# Approximate values from a learned model for possibly hypothetical materials

crystal	theory	remark	result
In0.75Ga0.25As0.8125Sb0.1875/Ga0.25In0.75As heterojunction, strained to GaSb (001)	ML-HSE06 + spin-orbit coupling	this method failed a lab check	valence-band edge of In0.75Ga0.25As0.8125Sb0.1875 above that of In0.75Ga0.25As 0.11 eV
Al0.4375In0.5625As/Al0.6875Ga0.3125As0.5Sb0.5 heterojunction, strained to InP (001)	ML-HSE06 + spin-orbit coupling	this method failed a lab check	valence-band edge of In0.5625Al0.4375As above that of Al0.6875Ga0.3125As0.5Sb0.5 -0.34 eV
GaP0.5625Sb0.4375/In0.1875Al0.8125As on Si(110)	ML-HSE06 + spin-orbit coupling	this method failed a lab check	valence-band edge of GaP0.5625Sb0.4375 above that of In0.1875Al0.8125As 0.74 eV
ZnS/Ga0.5Al0.5P heterojunction, strained to GaAs (001)	ML-HSE06 + spin-orbit coupling	this method failed a lab check	valence-band edge of ZnS above that of Al0.5Ga0.5P -0.79 eV